Rough figures, taken from calculations and perturbed at random

Calculations on a Zr_Al-Zr_Al pair in wurtzite aluminum nitride in P63mc, #186 with approximate HSE06 hybrid DFT yield a (+/0) CTL below the CBM of 1.47 eV. With approximate HSE06 hybrid DFT, we obtain for a B_Ga-As_N pair in wurtzite gallium(III) nitride in P63mc, #186 a pair binding energy (positive means attraction) for (As_N-B_Ga)^2+ formed from As_N^+ + B_Ga^+ of 1.29 eV. With approximate HSE06 hybrid DFT, we obtain for As on Si's site next to interstitial O in 4H-SiC in P63mc a pair binding energy (positive means attraction) for Fermi level at the conduction band minimum of 0.89 eV. Calculations on a Sc_Hf-N_O pair in HZO (HfZrO4) in Pc, #7 (ordered alloy phase) with approximate HSE06 hybrid DFT yield a pair binding energy (positive means attraction) for Fermi level at the conduction band minimum of -0.72 eV. With approximate HSE06 hybrid DFT, we obtain for a Ta_Hf-Lu_Hf pair in baddeleyite-type hafnia a pair binding energy (positive means attraction) for (Lu_Hf-Ta_Hf)^2- formed from Lu_Hf^- + Ta_Hf^- of 0.17 eV. With approximate HSE06 hybrid DFT, we obtain for Sb on Si's site next to interstitial Si in diamond cubic Si in Fd-3m (remark: the host may rearrange around Sb_Si–Si_i(-1)) a (0/-) CTL above the VBM of 1.27 eV. With approximate HSE06 hybrid DFT, we obtain for a H_i-H_i pair in wurtzite beryllia in P63mc, #186 a (0/2-) CTL below the CBM of 1.86 eV. With approximate HSE06 hybrid DFT, we obtain for Re on Mo's site next to a vacancy of Mo in 2H-MoS2 in P63/mmc (remark: the donor level of Re_Mo is probably too deep) a pair binding energy (positive means attraction) for Fermi level at the valence band maximum of 0.19 eV.